# ML estimates for materials that may not exist

According to ML-DFT-r2SCAN, Ag3Ir on amorphous HfSiO4 (remark: a learned potential made the glass) has a unrelaxed work of separation of 0.37 J/m².

According to ML-DFT-r2SCAN, a crystalline WVN2 gate on a-Al2O3 (remark: a learned potential made the glass) has a unrelaxed work of separation of 1.60 J/m².

According to ML-DFT-r2SCAN, a crystalline Ag3Ta gate on a-ZrO2, with 2 interfacial O atoms per nm² (remark: a learned potential made the glass) has a unrelaxed work of separation of 2.74 J/m².

At the ML-DFT-r2SCAN level, crystalline Ti3Hf on amorphous HfO2 with 2 O/nm² between them (remark: a learned potential made the glass) shows a unrelaxed work of separation of 4.20 J/m².

According to ML-DFT-r2SCAN, crystalline Ti3AlC4 on amorphous HfO2 (remark: a learned potential made the glass) has a unrelaxed work of separation of 3.55 J/m².

According to ML-DFT-r2SCAN, an In3Ru gate on a-HfSiO4 (remark: a learned potential made the glass) has a unrelaxed work of separation of 0.30 J/m².

At the ML-DFT-r2SCAN level, a crystalline MoPtN2 gate on a-ZrO2 (remark: a learned potential made the glass) shows a unrelaxed work of separation of 2.19 J/m².

According to ML-DFT-r2SCAN, a NiSc gate on a-Al2O3, with 2 interfacial O atoms per nm² (remark: a learned potential made the glass) has a unrelaxed work of separation of 3.35 J/m².

At the ML-DFT-r2SCAN level, largely disordered Sc3Ni on amorphous HfO2 (remark: a learned potential made the glass) shows a unrelaxed work of separation of 4.34 J/m².

According to ML-DFT-r2SCAN, crystalline MoTaN2 on amorphous HfSiO4 (remark: a learned potential made the glass) has a unrelaxed work of separation of 0.91 J/m².

At the ML-DFT-r2SCAN level, a Re3Au gate on a-Al2O3 (remark: a learned potential made the glass) shows a unrelaxed work of separation of 0.94 J/m².

According to ML-DFT-r2SCAN, a crystalline osmium gate on a-SiO2 (remark: a learned potential made the glass) has a unrelaxed work of separation of 0.63 J/m².